All results below come from a machine-learned surrogate that estimates what the named method would give; none is a calculation or measurement. Some random noise has been added.

Going by estimated HSE06, the binding energy (energy released when two neutral defects form a neutral pair) for Si at a site normally held by B paired with interstitial B at nearest-neighbour distance in cubic BN should be 0.9 eV.
Estimated HSE06 predicts the defect binding energy (pair and separate parts all uncharged, positive means bound) for the first-neighbour pair formed by an extra Mo atom between lattice sites and a single Ag interstitial in ZrO2 (P21/c) to be 0.11 eV.
Estimated HSE06 puts the defect-pair binding energy for the Cr-on-Si substitution paired with Sr on the Si sublattice at nearest-neighbour distance in β-Si3N4 (remark: all defects neutral) at about 1.8 eV.
Entry for Ti at an interstitial site trapped at the Zn monovacancy in ZnS (remark: all defects neutral): estimated HSE06 pair binding energy = 6.43 eV.
Within estimated HSE06, the pair binding strength (energy by which the neutral pair lies below its separate neutral constituents) for one H atom in an interstitial position adjacent to Be substituting for Al in LaAlO3 (R-3c) comes to 5.0 eV.
We consider monolayer WSe2 containing an adsorbed Fe atom and an extra C atom on the monolayer as nearest neighbours, for which the estimated HSE06 defect binding energy (pair and separate parts all uncharged, positive means bound) is 1.68 eV.
For zinc-blende ZnSe containing one Hf atom in an interstitial position and S at a site normally held by Se as nearest neighbours, the estimated HSE06 neutral binding energy (referenced to the two isolated neutral defects, positive if pairing is favoured) is about 0.4 eV.
The estimated HSE06 value of the pair dissociation energy (energy needed to split the neutral pair into isolated neutral defects) for substitutional Cl on the O site and one vanadium atom in an interstitial position side by side in ZnO (P63mc) is -0.98 eV.
Estimated pair binding energy for a pair of adjacent defects in rutile TiO2 comprising substitutional Nb on the Ti site and one Co atom in place of a host Ti atom (remark: all defects neutral) (estimated HSE06): about 3.0 eV.
With estimated HSE06, the binding energy (neutral pair relative to its separate neutral parts, positive if bound) for the nearest-neighbour pair of a single Sn atom replacing Si and the Zr interstitial in HfSiO4 is 2.3 eV.
Method: estimated HSE06; property: pair binding energy (neutral charge states, negative if unbound); structure: the La-on-Zr substitution and H at a site normally held by O side by side in Hf0.5Zr0.5O2 in hafnia's polar orthorhombic form, with Hf and Zr in alternate (001) planes; value: about 0.5 eV.
Using estimated HSE06, we find that the neutral-pair binding energy for Ga at a site normally held by Al immediately neighbouring the Br-on-O substitution in α-Al2O3 is 1.2 eV.
The estimated HSE06 functional places the pair stabilization energy (energy saved by combining two neutral defects into a neutral complex) for a pair of adjacent defects in BeO comprising substitutional Si on the O site and Fe at a site normally held by Be at 6.5 eV.
The estimated HSE06 functional places the neutral-pair binding energy for the 1NN complex of substitutional F on the As site with a single Al interstitial in zinc-blende BAs at 4.13 eV.
For the binding energy (separated minus paired, all defects neutral) of α-Al2O3 with Hf at an interstitial site sitting right next to one B atom in an interstitial position, estimated HSE06 yields about 2.96 eV.
